| Formula | Space group | Method | DOS effective mass m*_DOS (holes) [m_0] |
|---|---|---|---|
| S16H13BrN2O3 | Cc, no. 9 | ML-r²SCAN+rVV10 | 9.6 |
| MnZrP2O8 | P2_1/m, no. 11 | ML-r²SCAN+U | 16.6 |
| CdIn2CeCl6 | R3 | ML-r²SCAN+rVV10 | 17.8 |
| Lu4GeS8 | F-43m, no. 216 | ML-r²SCAN | 5.0 |